Output of a DFT surrogate for known or invented materials (not simulated directly):

Q: What does ML-r2SCAN+rVV10 give for amorphous Sr32Se63S5 (remark: a learned potential made the glass)?
A: The E$_{form}$ is -1.1 eV/atom.

Q: What does ML-DFT (r2SCAN) give for TcCs$_2$O$_3$F$_3$ [P6$_3$mc]?
A: The ε$_{elec}$ from r2SCAN is 2.6.